- HfIrSb2Si [I4mm]: ML-r²SCAN shear modulus 60 GPa
- La6NiGa2 [P-62m, no. 189]: ML-r²SCAN shear modulus 14.7 GPa
- Ti2Co3In [P-3m1, no. 164]: ML-r²SCAN shear modulus 93 GPa
- In3PbF7 [C222]: ML-r²SCAN+rVV10 shear modulus 11.5 GPa
- Li3MgScHfN4 [Cm, no. 8]: ML-r²SCAN shear modulus 123 GPa
- KNaVO2 [R3m, no. 160]: ML-r²SCAN shear modulus 22.2 GPa
- MgSc2S4 [Fd-3m]: ML-r²SCAN+rVV10 shear modulus 29.5 GPa
- Mn3In2Ni15Sn12As8 [R3m, no. 160]: ML-r²SCAN shear modulus 46.0 GPa
- CsPu2O6 [Pmmn, no. 59]: ML-r²SCAN+U shear modulus 34.3 GPa
- Zr3Rh2HfAl3 [P-62m, no. 189]: ML-r²SCAN shear modulus 59 GPa
- Co2Ir5Zn [C2/m, no. 12]: ML-r²SCAN shear modulus 137 GPa
- MnVS4 [C2/m, no. 12]: ML-r²SCAN+rVV10 shear modulus 24.9 GPa
- MoN2 [P2_1/c, no. 14]: ML-r²SCAN shear modulus 228 GPa
- Cs7AsTe2 [P6_3/mmc, no. 194]: ML-r²SCAN+rVV10 shear modulus 5.4 GPa
- Au2MgSiSe2S2 [C2]: ML-r²SCAN+rVV10 shear modulus 12.4 GPa
- NaCaMg4B2C14 [P6/mmm, no. 191]: ML-r²SCAN shear modulus 79 GPa